# Estimates from a network trained on simulations for materials that may not exist

At the ML-r2SCAN level, the (31-1) surface plane of Y2W2Ge2C (C2/m) shows a specific surface energy of 1.65 J/m2.
According to ML-r2SCAN, the (10-11) surface plane of Ga5Rh3Sn (P63/mcm) has a specific surface energy of 0.99 J/m2.
At the ML-r2SCAN level, the (111) surface of YbRuSb (F-43m) shows a specific surface energy of 1.03 J/m2.
According to ML-r2SCAN, the (11-21) surface plane of CeSi2 (P6422) has a specific surface energy of 1.00 J/m2.
At the ML-r2SCAN+rVV10 level, the (0001) surface of Ba2CaMg2RaN4 (P-3m1) shows a specific surface energy of 0.51 J/m2.
At the ML-r2SCAN level, the (201) surface plane of Ti3WMo2B4 (Pm) shows a specific surface energy of 3.32 J/m2.
At the ML-r2SCAN level, the (131) surface plane of Rb2Cr3Te6 (C2/m) shows a specific surface energy of 0.28 J/m2.
At the ML-r2SCAN level, the (0001) surface plane of Sc2TaAl6 (R-3m) shows a specific surface energy of 1.51 J/m2.
At the ML-r2SCAN+rVV10 level, the (11-20) surface of SrY4Se5 (R-3m) shows a specific surface energy of 0.88 J/m2.
At the ML-r2SCAN level, the (010) surface plane of LaTi7C4Se7 (C2/m) shows a specific surface energy of 0.64 J/m2.
According to ML-r2SCAN, the (001) surface plane of SrMgIn (P4/nmm) has a specific surface energy of 0.43 J/m2.
At the ML-r2SCAN level, the (0001) surface plane of Al5In10As6P9 (P6522) shows a specific surface energy of 0.78 J/m2.
According to ML-r2SCAN, the (0001) surface plane of V2Rh3Pt3 (P-6m2) has a specific surface energy of 1.94 J/m2.
At the ML-r2SCAN level, the (10-10) surface plane of LaV2 (P63/mmc) shows a specific surface energy of 0.96 J/m2.
At the ML-PBEsol level, the (10-14) surface plane of Sc3Ta6C3N4O2 (R-3m) shows a specific surface energy of 2.16 J/m2.
According to ML-r2SCAN+rVV10, the (110) surface plane of Zn3AuTe2 (I4132) has a specific surface energy of 0.41 J/m2.